{"formula": "ThTi2N2", "sg": "Immm", "case": "(103) surface", "xc": "ML-r2SCAN", "r2SCAN-calculated fluorine adsorption energy ΔE_F [eV]": -2.8}
{"formula": "monoclinic Li3Na3O8Ta2", "sg": "No. 12", "xc": "ML-r2SCAN", "remark": "without LO-TO splitting", "highest Γ-point phonon frequency [cm-1]": 796}
{"formula": "LuMg(100)/rhombohedral Al2O3(01-12) junction, coincidence cell 2", "xc": "ML-r²SCAN+rVV10", "remark": "this method failed a lab check", "work of separation [J/m^2]": 1.9}
{"formula": "YNbO4(22-1) on tetragonal GeO2(100)", "xc": "ML-r²SCAN+rVV10 with HSE06 band edges", "valence band offset Ev(YNbO4) − Ev(GeO2) [eV]": 0.2}
{"formula": "NaAsO(P2O7)", "sg": "P21/c", "xc": "ML-r2SCAN", "ΔEf [eV/atom]": -2.0}
{"formula": "tetragonal AgFeSe2(102) surface", "sg": "No. 122", "xc": "ML-r2SCAN", "ionization potential [eV]": 5.8}
{"formula": "LaGaO3", "sg": "Imma", "case": "(110) surface", "xc": "ML-r2SCAN", "ionization potential [eV]": 6.3}
{"formula": "C6H7N3OS", "sg": "P-1", "case": "interstitial O", "xc": "ML-r²SCAN with HSE06 band edges", "remark": "further charges may be stable", "(+1/0) charge transition level above the VBM [eV]": 0.5}
{"formula": "orthorhombic AlCTi3(100) surface", "sg": "No. 62", "xc": "ML-r2SCAN", "surface formation energy [J/m^2]": 2.3}
{"formula": "triclinic BeCl4Mg", "sg": "No. 2", "xc": "ML-r²SCAN+U+rVV10", "ΔEf [eV/atom]": -1.8}
{"formula": "orthorhombic Au2MgSe4Si(011) surface", "sg": "No. 20", "xc": "ML-r2SCAN", "ionization potential [eV]": 5.9}
{"formula": "InAlO3", "sg": "Pna21", "case": "Ge on O's site", "xc": "ML-HSE06", "remark": "further charges may be stable", "(+1/0) charge transition level above the VBM [eV]": 3.3}